| Formula | Symmetry | System | Theory | Remark | Result |
|---|---|---|---|---|---|
| CaPtCl2F2 | No. 99 | - | ML-HSEsol | - | predicted band gap 2.46 eV |
| Cs2Cd(SeO3)2 | R-3m | - | ML-HSE06 | - | predicted band gap 5.33 eV |
| (10-17) ordered In0.5Al0.5As0.5P0.5 surface | No. 160 | - | ML-r2SCAN | - | ionization energy 5.41 eV |
| Pd(111)/rock salt-structured KBr(110) stack | - | - | ML-r2SCAN+rVV10 with HSE06 band edges | - | electron barrier 2.54 eV |
| Li2Mn3Si3O10 | No. 15 | - | ML-HSE06 | - | electronic permittivity 2.85 |
| ordered CuGa0.5Al0.5Te2 | No. 82 | N-for-Te substitution (NTe) | ML-r2SCAN+rVV10 with HSE06 band edges | further charges may be stable | transition level above valence band (0/-1) 0.02 eV |
| CuCd2O3 | No. 166 | - | ML-r2SCAN | without LO-TO splitting | top optical phonon 564 cm-1 |
| Li3In7P8 | No. 119 | temperature: 300 | ML-r2SCAN+rVV10 | - | mean lattice thermal conductivity with one isotope of each element at 300 K by the Boltzmann equation in r2SCAN 8.8 W/(m K) |